Ti5PdAu2 (No. 55) by ML-r²SCAN → Drude plasma frequency 2.71 eV